Predictions of a model fitted to DFT for materials that may not exist (not simulated directly):

## Ag2CuPSe4 (I-4, #82), Ga_i
an ML model of the study of a defect (r²SCAN, against HSE06's band edges) results
remark: further charges may be stable
energy of formation of the defect with the Fermi energy at the gap centre, in the growth limit that favours it: 2.60 eV

## a-Si0.78Ti0.22OxNy (N/(N+O) = 0.27)
ML-r²SCAN with HSE06's shift results
remark: a learned potential made the glass; this method failed a lab check
estimated optical band gap (Tauc): 3.75 eV